At the ML-r2SCAN+rVV10 level, amorphous Ti52W31Ba17 oxide (remark: a learned potential made the glass) shows a cation coordination number (mean) of 5.90.

At the ML-r2SCAN+rVV10 level, non-crystalline GeO1.769N0.154 (remark: a learned potential made the glass) shows a cation coordination number (mean) of 4.12.